Values estimated by a neural network for materials that may not exist

Formula & Space group & Method & Result \\
\hline
Zn3(TaO)2(AsO4)4 & P2/c & ML-hybrid DFT (HSE06) & predicted band gap with spin-orbit coupling 5.0 eV \\
cubic Al(111) on a rhombohedral LaCuO2(11-20) substrate & - & ML-r²SCAN+rVV10 & interface dipole 2.2 eV \\